Surrogate-model predictions

BaAgSb(10-10) (P6_3/mmc) covered by Zn(10-10) (P6_3/mmc) / ML-r2SCAN+rVV10 (remark: this method failed a lab check: work of separation) / work of separation: 1 J/m²
YPO4(100) (I4_1/amd) covered by TiO2(100) (P4_2/mnm) / ML-r2SCAN+rVV10 / work of separation: 0.6 J/m²
KAuO2(010) (Pmmm) covered by ZrB2(0001) (P6/mmm) / ML-r2SCAN+rVV10 (remark: this method failed a lab check: work of separation) / work of separation: 0.5 J/m²
PtP2(110) (Pa-3) covered by NiB(111) (Cmcm) / ML-r2SCAN+rVV10 (remark: this method failed a lab check: work of separation) / work of separation: 2.1 J/m²
Cu3Al(001) (Pmmn) covered by Ta2AlC(0001) (P6_3/mmc) / ML-r2SCAN+rVV10 / work of separation: 4.4 J/m²
CdCN2(01-12) (R-3m) covered by Au(110) (Fm-3m) / ML-r2SCAN+rVV10 (remark: this method failed a lab check: work of separation) / work of separation: 0.9 J/m²
CsPbBr3(100) (Pm-3m) covered by Rh2S3(100) (Pbcn) / ML-r2SCAN+rVV10 / work of separation: 0.6 J/m²
Au(110) (Fm-3m) covered by ScPd3(100) (Pm-3m) / ML-r2SCAN+rVV10 / work of separation: 3.5 J/m²
CdSe(111)A (F-43m) covered by BaSe3(100) (P-42_1m) / ML-r2SCAN+rVV10 / work of separation: 0.8 J/m²
Fm-3m PmPo(100) on P4/nmm BaHBr(001) / ML-r2SCAN+rVV10 (remark: this method failed a lab check: work of separation) / work of separation: 0.7 J/m²
cuprite-structured Cu2O(111) with an Al(111) overlayer / ML-r2SCAN+rVV10 (remark: this method failed a lab check: a work of adhesion's change between two substrates) / work of separation: 2 J/m²
ZnAl2O4(110) (Fd-3m) covered by Ag2SeO4(011) (Fddd) / ML-r2SCAN+rVV10 / work of separation: 1.3 J/m²
P63/mmc Ti2AlN(0001) on Fm-3m Na2Te(110) / ML-r2SCAN+rVV10 (remark: this method failed a lab check: work of separation) / work of separation: 1.4 J/m²
Fm-3m Ag(111) on Pmc21 ScAlN2(100) [wurtzite (11-20)] / ML-r2SCAN+rVV10 (remark: this method failed a lab check: work of separation) / work of separation: 1.2 J/m²
GaSe(0001) (P-6m2) covered by YNbO4(22-1) (C2/c) / ML-r2SCAN+rVV10 / work of separation: 0.3 J/m²
Zr5Te6(10-10) (P-3m1) covered by PtSi(100) (Pnma) / ML-r2SCAN+rVV10 / work of separation: 1.8 J/m²